Predictions of a model fitted to DFT:

compound & symmetry & functional & maximum longitudinal piezoelectric voltage coefficient [mV m/N] \\
\hline
AlCr12Ga2Cu3O24 & Cm & ML-r2SCAN and HSE06 & 12 \\
InNiS$_{7}$Y$_{3}$ & #173 & ML-r2SCAN and HSE06 & 54 \\
BiNbO4 & Pnc2 & ML-r2SCAN+U and HSE06 & 108 \\
InLa$_{3}$NiS$_{7}$ & #173 & ML-r2SCAN and HSE06 & 125 \\
BaAg2GeSe3S & P1 & ML-r2SCAN+rVV10 and r2SCAN & 50 \\
GeNNaO & #29 & ML-r²SCAN & 76 \\
ScAl3Sb4 & Cm & ML-r²SCAN & 22 \\
CoF$_{4}$Hg & #36 & ML-r2SCAN+U and HSE06 & 94 \\
O$_{3}$P$_{2}$S$_{3}$Sn & #146 & ML-r2SCAN+rVV10 and r2SCAN & 188 \\
La$_{3}$Lu$_{13}$O$_{24}$ & #5 & ML-r²SCAN & 7 \\
MgCd4Te5 & P3m1 & ML-r²SCAN & 56 \\
NaAgAl2Se4 & I-4 & ML-r²SCAN & 113 \\